Surrogate-model predictions

{"formula": "monoclinic HfO2", "sg": "P21/c", "case": "B on Hf's site next to Ta on Hf's site", "xc": "ML-predicted DFT-HSE06", "E_bind (B(Hf)[1−] + Ta(Hf)[1−] ⇌ (B(Hf)–Ta(Hf))[2−], positive means attraction) [eV]": 0.43}
{"formula": "InGaZnO4", "sg": "P2/m", "case": "pair made of magnesium at the zinc position and scandium at the indium position, an ordered alloy", "xc": "ML-predicted DFT-HSE06", "E_bind (Mg(Zn)[0] + Sc(In)[1+] ⇌ (Mg(Zn)–Sc(In))[1+], positive means attraction) [eV]": 0.02}